# A fitted model's guesses

When Gd2 Mg1 O9 Ti1 Zn3 in P2/c, no. 13 is calculated with ML-r2SCAN, the high-frequency dielectric constant is 4.40.